Estimates, from a fitted model

For each compound: ML-estimated lattice constant c [Å]; ML-estimated indentation hardness [GPa]; ML-estimated formation enthalpy [eV/atom]; ML-estimated thermal conductivity [W/(m K)]
CdF6RbY (P-31c): 8.78, 1.70, -3.42, 1.49
SiYZr (P4/nmm): 7.94, 4.78, -0.77, 12.4
CrTe0.5S1.5 (P-3m1): 7.73, 3.15, -0.71, 3.79
Sc2RuB2Cd5 (P4/mbm): 4.193, 4.25, -0.36, 15.1
DyF6Tl (R-3): 10.22, 2.15, -3.09, 1.65
Na2PPd11Te (P63): 6.83, 3.12, -0.37, 22.7
CuNdOP (R-3m): 14.08, 5.6, -1.96, 4.45
Y3Co29Si4B10 (P4/nmm): 7.16, 12.7, -0.41, 8.8